crystal  space group  case  functional  remark  result
SbAl2Ge2  P-3m1  -  ML-r2SCAN meta-GGA  -  plasma frequency 3.92 eV
Cs2BO2(OH)  Pnma  -  ML-HSE06 hybrid DFT  -  predicted bandgap energy 5.09 eV
Mg  P63/mmc  dilute Mn solute  ML-r2SCAN meta-GGA  -  solution energy relative to the elemental solute 0.44 eV
ScTiPt2  No. 11  -  ML-r2SCAN meta-GGA  -  formation energy from the elements -1.14 eV/atom
lanthanum (La)  No. 194  strontium dissolved at low concentration  ML-r2SCAN meta-GGA  -  solution energy relative to the elemental solute 0.42 eV
amorphous B26H27Si29N18 at 1.733 g/cm³  -  -  ML-r2SCAN+rVV10  a learned potential made the glass  elastic modulus 63 GPa
AgGaTeS  No. 9  O-for-S substitution (O_{S})  an ML model of the study of a defect (r2SCAN+rVV10, against HSE06's band edges)  further charges may be stable  defect formation energy E_f (E_F at midgap, most favorable chemical potentials) 0.97 eV
amorphous As37Sb38Se25  -  -  ML-r2SCAN+D3  a learned potential made the glass  predicted band gap E_g excluding band-tail states 1.14 eV
(112) AuNb2Ga4 surface  No. 139  -  ML-r2SCAN meta-GGA  -  γ_surf 1.43 J/m2
In26.4Nb9.7O63.9 glass  -  -  ML-r2SCAN meta-GGA  a learned potential made the glass  static dielectric constant 19.2
Ti2Ga3 on O-terminated diamond(001)  -  -  ML-r2SCAN with HSE06 band edges  this method failed a lab check  Φ_Bn 2.99 eV
(20-1) Fe3Te4 surface  No. 12  -  ML-r2SCAN+rVV10  -  γ_surf 0.28 J/m2
Y3Si6N11  No. 100  -  ML-r2SCAN meta-GGA  -  hole effective mass m_p* 1.59 m_0
TiS3  P21/m  (100) surface  ML-r2SCAN+rVV10  -  γ_surf 0.28 J/m2
Mg3As2Ag  No. 230  -  ML-r2SCAN meta-GGA  -  incompressibility 60 GPa
KTaO3/Ba0.5Ca0.5Sn0.25Ge0.75O3 on SrSnO3(001)  -  -  an ML model of a dielectric-dependent hybrid + spin-orbit coupling  this method failed a lab check  conduction band offset E_c(second layer) − E_c(first layer) -1.21 eV
bilayer Zr5As2Te4  -  -  ML-r2SCAN+rVV10  this method failed a lab check  work of separation 0.382 J/m2
CoAl(110) deposited on CaO(001) (rock salt structure)  -  -  ML-r2SCAN+rVV10  this method failed a lab check  work of separation 0.88 J/m2
Pnma Co2Si(101) on I4/mcm TlInSe2(100)  -  -  ML-r2SCAN+rVV10 with HSE06 band edges  this method failed a lab check  Φ_Bn 0.07 eV
SrPt2Ga2  No. 129  -  ML-r2SCAN meta-GGA  -  predicted bandgap energy 0.00 eV
InB4O7  Pmn21  -  ML-r2SCAN meta-GGA  -  electron band mass 7.2 m_0
β-Al1.25In0.25Ga0.5O3/β-Al0.75In0.5Ga0.75O3 interface on a (−201) β-Al0.75In0.5Ga0.75O3 substrate  -  -  an ML model of a dielectric-dependent hybrid + spin-orbit coupling  this method failed a lab check  valence band offset E_v(first layer) − E_v(second layer) -0.35 eV
CaLaAuGe  No. 216  -  ML-r2SCAN meta-GGA  -  incompressibility 61 GPa
ZnRhF6  No. 46  Au-for-Rh substitution (Au_{Rh})  ML-r2SCAN with HSE06 band edges  further charges may be stable  (0/1−) thermodynamic transition level above the valence band edge 2.15 eV